Estimated by a model fitted to DFT

At the ML-HSE06 level, Be on Al's site next to Se on O's site in α-Al2O3 (remark: shallow levels aren't counted) shows an energy of the +5/+4 transition above the valence band top of 0 eV. According to ML-HSE06, the 1NN complex of the Ti-on-Hf substitution with substitutional Hf on the O site in monoclinic HfO2 [P21/c] (remark: shallow levels aren't counted) has a position of the -2/-3 level above the VBM of 5.61 eV. According to surrogate DFT-HSE06, a pair made of vanadium at the Si position and Te at the C position in 4H-silicon carbide (remark: shallow levels aren't counted) has a (-/0) acceptor level above the valence band of 2.98 eV.